## trigonal NiO6TeZr [#163], at a temperature of 300 K
ML-DFT-r2SCAN results
frequency below which heat is carried (90%): 190 cm-1

## CdInTe2Cl [P21212], at 300 K
ML-DFT-r2SCAN results
frequency below which heat is carried (90%): 54.3 cm-1